Estimates from a network trained on simulations for known or invented materials (not simulated directly).

crystal, symmetry, system, functional, remark, result
Mn2RuIr9, P4/mmm, -, ML-r2SCAN, -, Drude plasma energy ħΩ_p 4.84 eV
Pd4AgSb, C2/m, -, ML-r2SCAN, -, Drude plasma energy ħΩ_p 5.49 eV
Ta2HfN, I41/amd, (1 0 0)-oriented surface, ML-r2SCAN, -, γ_surf 2.25 J/m²
cubic ZrN(100) contact to β-TeO3(11-20), -, -, ML-r2SCAN+rVV10 with HSE06 band edges, this method failed a lab check, Φ_Bn -0.19 eV
Rh2TeO6, P42/mnm, -, ML-r2SCAN+U, -, heat of formation -1.06 eV atom⁻¹
CaTiSn(PO4)3, R3c, -, ML-r2SCAN+U, -, m_h* 23.3 m₀
"In0.125Ga0.875As0.1875P0.8125–Hg0.3125Mg0.6875Se heterointerface, pseudomorphic on ZnTe(001)", -, -, ML-HSE06+SOC, this method failed a lab check, conduction band offset E_c(Hg0.3125Mg0.6875Se) − E_c(In0.125Ga0.875As0.1875P0.8125) -0.04 eV
BaPd4In6, P-6m2, -, ML-r2SCAN, -, bulk modulus 85 GPa
a-Zr31.6La2O66.3, -, -, ML-r2SCAN+rVV10, a learned potential made the glass, per-atom formation energy -3.68 eV atom⁻¹
BaAu2Ge2, I4/mmm, (1 1 2)-oriented surface, ML-r2SCAN, -, E_ad of N using r²SCAN 0.59 eV
RbBe3F9, P6/mmm, -, ML-HSE06, -, predicted bandgap 3.37 eV
RbCu2VTe4, Ama2, (1 0 1)-oriented surface, ML-r2SCAN, -, γ_surf 0.19 J/m²